Estimates, from a fitted model

# ML-estimated energy of formation [eV/atom]; ML-estimated bulk modulus K [GPa]; ML-estimated Debye characteristic temperature [kelvin]; ML-estimated melting point [kelvin]
InW | 0.19, 150, 290, 1736
YSb₂ | -0.9, 60, 240, 1484
LuInNi | -0.53, 96, 240, 1493
TeP₂ | -0.05, 27.2, 240, 821
SrReF₉ | -2.7, 25.1, 230, 534
LaC₆ | -0.12, 137, 510, 2330
ZnPbO3 | -1.3, 155, 310, 1348
Pbcn PbCoBr₄ | -0.8, 18.2, 130, 654
ZnBMo | -0.31, 200, 520, 1810
N₅Cl₉ | 0.19, 7.2, 160, 217
Fe2O2(SeO3) | -1.4, 89, 400, 1232
Ca3SiPdSe6 | -1.4, 48.1, 230, 1331
Cu₉Au₂S₁₂ | -0.22, 74, 260, 1003
Mg₀.₈₈Zn₀.₁₂O | -3.0, 160, 830, 2446
Ca2Pr2Fe2TeO11 | -2.7, 148, 470, 1852
SrLi₂I₂O₇ | -1.5, 38.2, 280, 913